* Y₄Zr₅Al₁₈Ru₅ (I4/mmm), paired Ru-on-Y and Y-on-Ru antisites, charge: 0: ML-DFT-r2SCAN ΔE for site exchange of a nearby atom pair 3.3 eV
* PbSnSe₂ (R3m), paired Pb-on-Sn and Sn-on-Pb antisites, charge: 0: ML-r2SCAN+rVV10 ΔE for site exchange of a nearby atom pair -0.1 eV